Task: estimate the ML-r²SCAN result for Ir10Co5Al21Y18 in P3.
Answer: plasma frequency 1.8 eV

Task: estimate the ML-r²SCAN result for an amorphous SiO2/HfO2 stack with an oxide layer whose cations are 50% barium and 50% thulium (remark: a learned potential made the glass; this method failed a lab check; the HfO2 is largely crystalline).
Answer: threshold-voltage change (ΔVTH) -0.89 V

Q: What does ML-r²SCAN give for PdSi on AlSb(001)?
A: The interface energy E_int is 0.4 J/m^2.

Q: What does ML-r²SCAN+rVV10 give for SnPd2Se6 in C2/m (at 300 kelvin)?
A: The κ_lat without phonon-isotope scattering is 14 W m⁻¹ K⁻¹.

Q: What does ML-r²SCAN+rVV10 with HSE06 band edges give for monolayer HfSe2 on Ta2Se (remark: this method failed a lab check)?
A: The electron barrier height is 0.2 eV.

Task: estimate the ML-r²SCAN+rVV10 with HSE06 band edges result for HfSiO4 (101) covered by BaZrO3 (110).
Answer: valence band offset Ev(BaZrO3) − Ev(HfSiO4) 0.6 eV

Q: What does ML-HSE give for LiP3O8 in Cmcm?
A: The ε_inf is 2.4.

Q: What does ML-r²SCAN with hybrid band edges give for amorphous Zn0.6Y0.4O0.73N0.31 on InP (remark: a learned potential made the glass; this method failed a lab check)?
A: The conduction band offset Ec(Zn0.6Y0.4O0.73N0.31) − Ec(InP) is 0.9 eV.

Q: What does ML-r²SCAN+rVV10 give for Ta3B2 (100) grown on Ge (111) (remark: this method failed a lab check)?
A: The ideal work of separation is 3.4 J/m^2.

Q: What does ML-r²SCAN give for Ta2Ge3C2O14 in C2/c?
A: The electronic contribution to the dielectric constant from r2SCAN is 3.5.

Q: What does ML-HSE06 + spin-orbit coupling give for In0.875Ga0.125As/In0.5Al0.1875Ga0.3125As, coherently strained to (001)-oriented In0.625Al0.375As (remark: this method failed a lab check)?
A: The conduction band offset Ec(In0.5Al0.1875Ga0.3125As) − Ec(In0.875Ga0.125As) is 0.3 eV.

Task: estimate the ML-r²SCAN with HSE06 band edges result for the Ge (001)–HfAl3 interface (remark: this method failed a lab check).
Answer: electron barrier height 0.4 eV

Q: What does ML-r²SCAN+rVV10 give for NiCs2Br3F in P2?
A: The predicted bandgap is 2.0 eV.

Q: What does ML-r²SCAN+rVV10 give for FePdTe4 (2L) (remark: this method failed a lab check)?
A: The W_sep is 0.53 J/m^2.

Task: estimate the ML-HSE result for Ba3Sn3Bi4 in R3m.
Answer: predicted bandgap 0.0 eV

Task: estimate the ML-r²SCAN+U result for the (1-10) surface plane of Cu4TlTa2Ge2O13 in P-1.
Answer: VBM depth below vacuum 5.8 eV

Q: What does ML-r²SCAN+rVV10 with HSE06 band edges give for ZrTe2 (0001) on YScO3 (100) (remark: this method failed a lab check)?
A: The electron barrier height is 4.3 eV.

Q: What does ML-r²SCAN give for Be3Ta on amorphous HfO2 with 4.5 O/nm² between them (remark: a learned potential made the glass; this method failed a lab check)?
A: The effective work function is 3.7 eV.

Task: estimate the ML-r²SCAN+rVV10 result for Tl2SeO6 in P21/c.
Answer: heat of formation -0.7 eV/atom

Task: estimate the ML model of a learned potential result for a-Ta16.4Y6.8Si6.4Sc2.6O67.8.
Answer: density 5.7 g/cm³

Q: What does ML-r²SCAN give for a neutral nitrogen-site vacancy in CeLaGe2N5 in Cmce (N-rich regime)?
A: The defect formation energy is 1.3 eV.

Q: What does an ML model of the study of adsorption in HSE06 (starting from r²SCAN's structures) give for the (001) surface plane of SnCu3Hg in Cmcm?
A: The energy of hydrogen adsorption with the Heyd–Scuseria–Ernzerhof (HSE06) functional is 0.1 eV.

Task: estimate the ML-r²SCAN+rVV10 result for the (010) surface plane of SiTe2 (silicon ditelluride) in Fdd2 (from the bulk band edges).
Answer: VBM depth below vacuum 5.6 eV

Q: What does ML-HSE give for BeCdTe2 in Pna21?
A: The ε_inf is 7.0.